A fitted model's guesses for materials that may not exist (not first-principles results):

1. Tl₃KCl₄ in Cmmm, No. 65: ML-r²SCAN+rVV10 effective mass (holes) 0.51 m_0
2. SrTl₃K₃I₈ in R-3m, No. 166: ML-r²SCAN+rVV10 effective mass (holes) 1.57 m_0
3. Ca4Mg2Ta6Ni3O24 in R-3: ML-r²SCAN effective mass (holes) 9.2 m_0
4. CoPbSrO₂Br₂ in Cm, No. 8: ML-r²SCAN effective mass (holes) 4.9 m_0
5. ThIn₂TlF₈ in C2/m, No. 12: ML-r²SCAN+U effective mass (holes) 1.68 m_0
6. ZrLiKS₃ in P-1, No. 2: ML-r²SCAN effective mass (holes) 1.08 m_0
7. MgAl₂(ScO₄)₂(OH)₂·8H₂O in P-1, No. 2: ML-r²SCAN effective mass (holes) 12.0 m_0
8. Mg₃GeO₅ in P6₃mc, No. 186: ML-r²SCAN effective mass (holes) 3.01 m_0